However they are worded, all statements below give machine-learned estimates of the named method's results, not calculations or measurements. Some random noise has been added.

Estimated bulk-to-interface segregation energy for Ta at an interstitial site located at the Si(110)/VGe2 (CrSi2 type) boundary (remark: an idealized interface) (ML-predicted r2SCAN): -3.1 eV.
Note on the vacancy-centred GaIn3V cluster in germanium (remark: all defects neutral): total binding energy with ML-predicted HSE06 is 3.8 eV.
[ML-predicted HSE06] The interstitial-to-cluster binding energy for the vacancy-dopant cluster In4V in silicon after capturing the Na_i defect (remark: all defects neutral) is 1.3 eV.
If ML-predicted r2SCAN is used for an interstitial Sc atom in the interfacial region of Nb/SiGe(110) (remark: an idealized interface), the resulting interface segregation energy (referenced to the dopant inside the semiconductor, negative if the best interface site attracts it) is about -4.0 eV.
With exchange and correlation described by ML-predicted HSE06, the binding energy (energy released when two neutral defects form a neutral pair) for the nearest-neighbour configuration of As at a site normally held by Te and Ti at a site normally held by Cd in CdTe is 1.99 eV.
